Estimated by a model fitted to DFT

We ran ML-predicted r2SCAN+rVV10 on trigonal SrMg$_{2}$N$_{2}$(10-11) with a tetragonal FeF$_{2}$(101) overlayer and found that its interfacial work of separation is 1.4 J/m².